Approximate values from a learned model:

ML-r²SCAN predicts that AuPd2Al3 (Cmcm) has a Poisson ratio of 0.346.

ML-r²SCAN predicts that MgSrS2 (I-42d) has a Poisson ratio of 0.322.

ML-r²SCAN predicts that Mg2CdSb2 (Pmna) has a Poisson ratio of 0.310.

ML-r2SCAN+U predicts that Zn3VO5(OLi)3 (P21/m) has a Poisson ratio of 0.320.

ML-r2SCAN+U gives BaCr6Cd2NiPb2O15 (Fdd2) a Poisson ratio of 0.312.

ML-r²SCAN predicts that La4PdZn (F-43m) has a Poisson ratio of 0.348.

ML-r²SCAN predicts that Y2AuPd3Sn4 (P-4m2) has a Poisson ratio of 0.413.

ML-r²SCAN gives Cu3O4 (P21/c) a Poisson ratio of 0.321.

ML-r²SCAN gives SrInPt2Al2 (P3m1) a Poisson ratio of 0.305.

ML-r²SCAN predicts that HoFePt4 (Pbam) has a Poisson ratio of 0.333.

ML-r²SCAN predicts that Ca2Ga2GeO7 (P21) has a Poisson ratio of 0.327.

ML-r²SCAN gives HYP4O12 (C2/c) a Poisson ratio of 0.209.

ML-r2SCAN+rVV10 gives Hg6H5IN2O2 (P-1) a Poisson ratio of 0.357.

ML-r²SCAN predicts that Sr3U24Cu12As4Ru (Cmme) has a Poisson ratio of 0.274.

ML-r²SCAN predicts that Zn4B6O12Te (I-43m) has a Poisson ratio of 0.295.

ML-r²SCAN predicts that Cu2GeTe2Se (Imm2) has a Poisson ratio of 0.320.

ML-r²SCAN gives ScRh3B4 (P63/m) a Poisson ratio of 0.298.

ML-r²SCAN gives MgAsPd22Rh7 (Pmm2) a Poisson ratio of 0.351.

ML-r²SCAN predicts that Ca3LaZn4As8Rh4 (P4/nmm) has a Poisson ratio of 0.321.

ML-r²SCAN gives Hf2ZrFe2Rh2Cu4 (Pm) a Poisson ratio of 0.346.

ML-r²SCAN gives BaNi16Ge2Sb2As4 (P2) a Poisson ratio of 0.323.

ML-r²SCAN predicts that Sr6ScRu2O12 (C2/m) has a Poisson ratio of 0.273.

ML-r²SCAN gives ordered CuIn0.5Al0.5S2 (I-4) a Poisson ratio of 0.324.

ML-r²SCAN predicts that Zr6Ru7In16 (Fm-3m) has a Poisson ratio of 0.336.

ML-r2SCAN+rVV10 gives Cs2Se5 (I4/m) a Poisson ratio of 0.272.

ML-r²SCAN predicts that Pt8GePdAu2 (P2/m) has a Poisson ratio of 0.409.

ML-r2SCAN+rVV10 predicts that GaTeSe3 (P21/c) has a Poisson ratio of 0.253.

ML-r²SCAN predicts that Sr7Pb3N2 (I4/mmm) has a Poisson ratio of 0.230.

ML-r²SCAN gives ZnGa2Sn2 (Fd-3m) a Poisson ratio of 0.405.

ML-r2SCAN+rVV10 gives Be2Al3In3HgTe8S4 (R3m) a Poisson ratio of 0.288.

ML-r²SCAN gives Sr2MgGa3Sn4 (P-4m2) a Poisson ratio of 0.378.

ML-r²SCAN gives MnAuO (P4/nmm) a Poisson ratio of 0.371.